# Properties predicted by machine learning for possibly hypothetical materials

When Sc2Ru3Pd3 (Pmmm) is calculated with ML-r²SCAN, the plasma frequency is 4.68 eV.
We ran ML-HSE on DyAsO4 (I4_1md) and found that its electronic permittivity is 3.72.
We ran an ML model of a dielectric-dependent hybrid with spin–orbit coupling on the junction between β-AlIn0.25Ga0.75O3 and β-Al1.5In0.25Ga0.25O3 on a (001) β-Al1.25Ga0.75O3 substrate (remark: this method failed a lab check) and found that its electron barrier from the first layer into the second is 0.37 eV.
We ran ML-HSE on CaTi3NbCrO12 (P-62m) and found that its estimated band gap is 1.74 eV.
When YSc2AlO (Cmcm) is calculated with ML-r²SCAN, the energy of formation is -1.50 eV/atom.
We ran ML-r²SCAN on amorphous Al43Si34Y23 oxide (remark: a learned potential made the glass) and found that its static dielectric constant is 8.7.
We ran ML-r²SCAN on crystalline NbAlN2 on an a-SiO2 substrate (remark: a learned potential made the glass) and found that its unrelaxed work of separation is 1.80 J/m².
When ZrMo2 (P6_3/mmc) is calculated with ML-r²SCAN, the phonon-limited resistivity at 300 K is 21.9 μΩ cm.
We ran ML-r2SCAN with hybrid band edges on single-layer WSe2 with an a-Be0.7Mg0.3O overlayer (remark: a learned potential made the glass; this method failed a lab check) and found that its electron barrier is 2.93 eV.
When Na on 3C-SiC(001) is calculated with ML-r²SCAN, the interface energy is 1.79 J/m².
We ran ML-r²SCAN on amorphous SiO2/HfO2 with an oxide layer of 50% Mg and 50% Zr, at 10.9×10¹⁴ cations/cm² (remark: a learned potential made the glass; this method failed a lab check; the HfO2 is largely crystalline) and found that its threshold shift is -0.186 V.
We ran ML-r2SCAN+rVV10 on Mg3As2 (P-3m1) (remark: without LO-TO splitting) and found that its top optical phonon is 295 cm-1.
We ran ML-r²SCAN on Ta9Co8AuGa2Ge7 (I-4m2) and found that its estimated band gap is 0.90 eV.
We ran ML-HSE06 with spin–orbit coupling on GaN/In0.0625Al0.6875Ga0.25N on Al0.875Ga0.125N(0001) (remark: this method failed a lab check) and found that its hole barrier from the first layer into the second is 0.47 eV.
When Li3Bi2Cl9 (C2) is calculated with ML-r2SCAN+rVV10, the estimated band gap is 3.87 eV.
When SrPd2Ge2(103) surface (I4/mmm) is calculated with ML-r²SCAN, the surface energy is 0.79 J/m2.
When Ca4SbPO (P2) (at 300 K) is calculated with ML-r²SCAN, the isotopically pure lattice thermal conductivity is 2.45 W/(m K).
We ran ML-r2SCAN+rVV10 on RbAg2SbSe4 (I-42m) and found that its estimated band gap is 0.24 eV.
When Ca2CuZn4As3 (P-4m2) is calculated with ML-r²SCAN, the bulk modulus is 70 GPa.
We ran ML-r²SCAN on Mo3Te2O15 (Cc) (at 300 K) and found that its isotopically pure lattice thermal conductivity is 6.2 W/(m K).
When crystalline Mo3PdN4 on an a-HfO2 substrate is calculated with ML-r²SCAN (remark: a learned potential made the glass; this method failed a lab check), the effective work function is 4.22 eV.
When Mg14Fe4CoSi3O25 (P21) is calculated with ML-r2SCAN+U, the estimated band gap is 2.43 eV.
We ran ML-r2SCAN+rVV10 with HSE06 band edges on InNbO4(010) (P2/c) on Sr3BiN(110) (Pm-3m) and found that its valence offset (film less substrate) is -4.10 eV.
We ran ML-r²SCAN on Bi and Ca on each other's sites in CaBi (Pm-3m) (charge: 0) and found that its energy to exchange two nearby atoms is 2.92 eV.
We ran ML-r²SCAN on the Y impurity in HCP Co at T = 450 K and found that its free energy of segregation to grain boundaries is -1.39 eV.
When a magnesium atom occupying a copper lattice site (MgCu) in CsKCu2TeS (Pmmn) is calculated with ML-HSE (remark: further charges may be stable), the transition level above valence band (0/-1) is 2.31 eV.
When YSeF (P6_3/mmc) is calculated with ML-r2SCAN+rVV10, the shear modulus is 41.6 GPa.
We ran an ML model of a learned potential on S-Ge-Ga glass (24 at.% Ge and 21 at.% Ga, balance S) and found that its density is 3.42 g/cm³.
When the Pd(111)/matlockite-type LaOCl(001) interface is calculated with ML-r2SCAN+rVV10 with HSE06 band edges, the electron barrier is 2.24 eV.
We ran ML-r2SCAN with HSE06 band edges on a W2B/ZnO(0001) Schottky contact (remark: this method failed a lab check) and found that its electron barrier is -0.57 eV.
When K2ThNb6Cl18 (R-3) is calculated with ML-HSE, the estimated band gap is 1.76 eV.
We ran ML-r2SCAN+U on BaFe4O10 (P2_1) and found that its hole mass is 7.6 m_e.